Estimates, from a fitted model

# ML-estimated highest phonon frequency [cm⁻¹]; ML-estimated melting temperature T_m [K]; ML-estimated polycrystalline bulk modulus [GPa]; ML-estimated Young's modulus [gigapascals]
Zn3NiO6 = 678, 1262, 150, 137
CsTl0.873K0.027Cl3 [Fm-3m] = 275, 703, 18, 19.7
Li2PdC2 = 1950, 1222, 53, 71
Ag2ZnGeSe4 = 273, 1082, 51, 46.8
SrHoO3 [P63cm] = 652, 2352, 120, 146
TlO2 = 635, 1145, 150, 104
K2H6Hf0.05Pt0.95O6 = 2533, 730, 36, 46.1
Nd2ScInO6 = 651, 2330, 160, 192
HoTaS4 = 406, 1681, 67, 73
Cu(HS)2 = 2461, 629, 31, 38.4
GdCr3(LaO3)4 = 719, 2561, 170, 216
CuPt2Br = 196, 1126, 90, 68
Mn0.27Pb0.73CO3 = 1490, 1096, 69, 70
RbLi2BrO4 = 807, 825, 29, 39.8
K4Ga4Si19 = 476, 1105, 69, 102
GaSbS4 = 419, 941, 21, 32.8